Estimated by a model fitted to DFT

formula, theory, remark, W_sep [J/m²]
I4̄2m Cu₂CdGeTe₄(001)/Pm3̄m CsBr(110) junction, ML-predicted r2SCAN+rVV10, -, 0.35
P6/mmm TaB₂(101̄1)/P2₁/m Nb₂Se₃(101̄) junction, ML-predicted r2SCAN+rVV10, -, 0.82
Ru(0001) on KTaO3(110) (cubic perovskite structure), ML-predicted r2SCAN+rVV10, this method failed a lab check: a work of adhesion's change between two substrates, 1.12
Pm-3m TbMg(111) on P21/m ZrSe3(001), ML-predicted r2SCAN+rVV10, this method failed a lab check: work of separation, 2.5
Pm3̄m ErMg(110)/Pnma SrCaSn(100) junction, ML-predicted r2SCAN+rVV10, this method failed a lab check: work of separation, 1.12
Cmcm TiSi₂(010)/P4₂/mnm SnO₂(100) junction, ML-predicted r2SCAN+rVV10, this method failed a lab check: work of separation, 2.83
Sc(0001) on Mo2C(111) (ζ-Fe2N structure), ML-predicted r2SCAN+rVV10, "this method has passed no lab check, and failed one on pairs that react", 3.91
I4/mcm TiSb₂(110)/P4/nmm PbClF(001) junction, ML-predicted r2SCAN+rVV10, this method failed a lab check: work of separation, 0.54